ML-DFT (r2SCAN) gives tetragonal CeNa4O12ThTi3 in P4_2nm an ab-plane hole mass of 2.06 mₑ.
ML-DFT (r2SCAN) gives rhombohedral Ag8Cl6Te in R-3 an ab-plane hole mass of 2.00 mₑ.
ML-r2SCAN+rVV10 gives K4LaAc3S8 in R-3m an ab-plane hole mass of 1.54 mₑ.
ML-DFT (r2SCAN) predicts that CuMnO3 in R-3 has an ab-plane hole mass of 2.88 mₑ.
ML-DFT (r2SCAN) predicts that rhombohedral O12TaV3Zr in R3c has an ab-plane hole mass of 5.2 mₑ.
ML-DFT (r2SCAN) predicts that tetragonal Nb4Ni5Sn5 in I-4 has an ab-plane hole mass of 2.01 mₑ.
ML-r2SCAN+rVV10 predicts that rhombohedral Ca2STe in R-3m has an ab-plane hole mass of 0.50 mₑ.
ML-r2SCAN+rVV10 gives La2GeH2Ru3I9 in P-3m1 an ab-plane hole mass of 3.3 mₑ.
ML-DFT (r2SCAN) predicts that tetragonal O6STb2 in I-42m has an ab-plane hole mass of 2.83 mₑ.
ML-r2SCAN+U predicts that hexagonal O3SmZn in P6_3cm has an ab-plane hole mass of 4.9 mₑ.
ML-DFT (r2SCAN) predicts that BiSc3(BO3)4 in R-3 has an ab-plane hole mass of 2.22 mₑ.
ML-r2SCAN+U+rVV10 gives NiBr2 in R-3m an ab-plane hole mass of 1.32 mₑ.
ML-r2SCAN+rVV10 gives tetragonal Cl2I2K2Mg in I4/mmm an ab-plane hole mass of 1.64 mₑ.
ML-r2SCAN+rVV10 predicts that rhombohedral At2Nd2Sn in R-3m has an ab-plane hole mass of 0.58 mₑ.
ML-r2SCAN+rVV10 gives rhombohedral CaK2Rb2Sb2 in R-3m an ab-plane hole mass of 3.4 mₑ.
ML-DFT (r2SCAN) gives trigonal K3LiO8W2 in P-3m1 an ab-plane hole mass of 6.4 mₑ.